Formula, Symmetry, Theory, Total (electronic + ionic) dielectric constant
hexagonal LuAl3O6, P63/m, ML-r2SCAN, 10